C_O in Na2NbO2(AsO4) [C2/c, no. 15] was studied in ML-HSE06 (remark: further charges may be stable), where its (0/+) donor level above the valence band equals 3.53 eV.
Within ML-r2SCAN, non-crystalline Si0.7Ge0.3O1.58N0.28 (remark: a learned potential made the glass) is found to have a static dielectric constant ε0 of 5.05.
gold tin antimonide (Au2SnSb) [Pmmm, no. 47] was studied in ML-r2SCAN, where its elastic shear modulus equals 19.8 GPa.
PtTe2 on AlN(000-1) was studied in ML-r2SCAN, where its interfacial energy σ equals 1.94 J/m².
The (20-21) surface of Mg3In [P63/mmc] was studied in ML-r2SCAN, where its work function φ equals 3.82 eV.
The (112) face of Al-Pd compound AlPd3 [I4/mmm, no. 139] was studied in ML-r2SCAN, where its specific surface energy equals 1.53 J/m².
the a-SiO2/a-HfO2 interface with Pm–Ti oxide interlayer (cation ratio 75:25) was studied in ML-r2SCAN (remark: a learned potential made the glass; this method failed a lab check; the HfO2 is largely crystalline), where its threshold voltage shift equals -0.407 V.
the Hf-Ta-Cr-Ga compound Hf3TaCr4Ga8 [Pnma, no. 62] was studied in ML-r2SCAN, where its plasma frequency equals 1.93 eV.